## SrSb₂Te₄ (Cmcm)
ML-r²SCAN+rVV10 results
conduction-band effective mass: 0.171 m_e

## Mg₃O₃(PO₄) (R3m)
ML-r²SCAN+U results
conduction-band effective mass: 6.2 m_e

## BSF (Pm)
ML-r²SCAN+rVV10 results
conduction-band effective mass: 0.60 m_e

## RbErCr₂O₈ (P-3m1)
ML-DFT (r2SCAN) results
conduction-band effective mass: 2.09 m_e

## K₂PbF₄ (P2₁/c)
ML-DFT (r2SCAN) results
conduction-band effective mass: 1.20 m_e

## C₁₀H₇F₅O (P-1)
ML-r²SCAN+rVV10 results
conduction-band effective mass: 5.5 m_e

## TlScGeS₄ (P2₁)
ML-DFT (r2SCAN) results
conduction-band effective mass: 1.24 m_e

## C₁₂H₉Br₃N₂Zn (P-1)
ML-r²SCAN+rVV10 results
conduction-band effective mass: 6.7 m_e

## MoBS₃ (P-3m1)
ML-r²SCAN+rVV10 results
conduction-band effective mass: 0.66 m_e

## KSrCaYTe4 (Imma)
ML-r²SCAN+rVV10 results
conduction-band effective mass: 0.43 m_e

## Sr₃IO₆ (R-3)
ML-DFT (r2SCAN) results
conduction-band effective mass: 1.41 m_e

## Fe₇Ge₃S₁₃ (Cc)
ML-DFT (r2SCAN) results
conduction-band effective mass: 6.4 m_e